These calculated values have been blurred a little, so none is exact.

For tin hopping between interstitial positions in α-quartz silicon dioxide (P3_221, 2+ charge state) (remark: The lowest form's or the saddle's largest moves, in the smaller cell and then in HSE06, add up to over 0.8 Å, so HSE06's value is less sure), we find the approximate r2SCAN upper bound on the 3D migration barrier to be about 1.48 eV.
Result for Ni migration by the interstitial mechanism in GaN (P63mc, wurtzite, charge 0), approximate r2SCAN level, upper bound on the 3D migration barrier: 2.05 eV.
The approximate r2SCAN upper-bound estimate of the (1 0 0) in-plane migration energy barrier for arsenic hopping between interstitial positions in β-gallium(III) oxide (C2/m, 3+ charge state) is about 1.26 eV.
Going by approximate r2SCAN, the upper bound on the 3D migration barrier for V_{Hf}-mediated In_{Hf} diffusion in polar orthorhombic hafnia (Pca2_1, 5- charge state) (remark: The guest and the vacancy have formal charges of one sign, so they may repel, and be kept together only by the definition; The r2SCAN search in 96 sites also met a path whose top is at only about 2.2 eV) should be about 3.73 eV.
If approximate r2SCAN is used for V_{Hf}-mediated Sn_{Hf} diffusion in monoclinic hafnia (P2_1/c, 4- charge state), the resulting upper-bound estimate of the (1 0 0) in-plane migration energy barrier is about 2.86 eV.
In the approximate r2SCAN description of magnesium hopping between interstitial positions in polar orthorhombic hafnia (Pca2_1, 2+ charge state), the upper bound on the 3D migration barrier is 3.59 eV.
System: silicon hopping between interstitial positions in wurtzite gallium(III) nitride (P6_3mc, 2+ charge state) (remark: In r2SCAN a form with the displaced host atom further from the guest, or the host further rearranged, lies up to 0.3 eV below the lowest compact form); functional: approximate r2SCAN; upper bound on the 3D migration barrier: about 1.4 eV.
Estimated upper-bound estimate of the (0 0 1) in-plane migration energy barrier for tin hopping between interstitial positions in β-gallium(III) oxide (C2/m, 2+ charge state) (approximate r2SCAN): 1.87 eV.
